Surrogate-model predictions

[ML-estimated HSE06] monoclinic HfO2, O monovacancy and As at a site normally held by O on neighbouring sites: complex binding energy with E_F at mid-gap = 1.92 eV
[ML-estimated HSE06] crystalline InGaZnO4, with Ga and Zn ordered in rows, Sc at a Zn site next to an extra, interstitial F atom: binding energy of the pair in charge state 0 = 0.76 eV
[ML-estimated HSE06] 4H-SiC, Be on Si's site next to interstitial Fe: binding energy for all-neutral constituents = 4.33 eV
[ML-estimated HSE06] alpha-Al2O3, interstitial K atom directly beside S occupying one O site: binding energy (positive if they attract) (S_O(0) + K_i(+1) → S_O–K_i(+1)) = 0.21 eV
[surrogate HSE06] silicon, complex of antimony in place of one silicon atom and a Na_i interstitial: pair binding energy at total charge +2 = -0.39 eV
[estimated HSE06] bixbyite In2O3, B on In's site next to B on In's site: binding energy (positive if they attract) (B_In(+1) + B_In(+1) → B_In–B_In(+2)) = 0.56 eV
[ML-HSE06] C [Fd-3m], interstitial Ni atom as a nearest neighbour of the Ga_C substitutional defect: complex binding energy for total charge -1 = 0.54 eV
[surrogate HSE06] wurtzite AlN, first-neighbour pair formed by Na on the Al sublattice and Li on the Al sublattice: association energy for Li_Al(-1) + Na_Al(-1) → Li_Al–Na_Al(-2) = 0.22 eV
[surrogate HSE06] zinc-blende AlAs, Li interstitial beside a Sr atom occupying an Al site: fixed-charge binding energy (q = +1) = 0.36 eV
[ML-estimated HSE06] HfZrO4 [Pc], extra, interstitial manganese atom beside silicon replacing a hafnium atom, an ordered alloy: binding energy (positive if they attract) (Fermi level at mid-gap) = 1.57 eV
[estimated HSE06] germanium, Mg_Ge-Zn_Ge complex: binding energy of the neutral pair = -0.1 eV
[surrogate HSE06] quartz (SiO2) [P3221], substitutional Na on the Si site as a nearest neighbour of the B_Si substitutional defect: neutral binding energy = 2.49 eV